- B-terminated ScB₂(112̄1)/Pt(111) interface: ML-r2SCAN+rVV10 (remark: this method failed a lab check) interfacial work of separation 4.60 J/m^2